These calculated values have been blurred a little, so none is exact

crystal & symmetry & system & method & remark & transition level above valence band (-1/-2) [eV] \\
\hline
alpha-Al2O3 & R-3c & F on O's site next to Y on Al's site & approximate HSE & some electrons of F_O–Y_Al(-2) may be the host's own & 7.53 \\